Machine-learning estimates, not calculations

hexagonal titanium aluminum carbide 312 (0001)/orthorhombic ZnO2H2(001) stack by ML-r2SCAN+rVV10 (remark: this method failed a lab check: work of separation) -> ideal work of separation (W_sep) 2.97 J/m2
rhombohedral Ag3AsSe3(11-20)/tetragonal barium peroxide (110) stack by ML-r2SCAN+rVV10 -> ideal work of separation (W_sep) 0.48 J/m2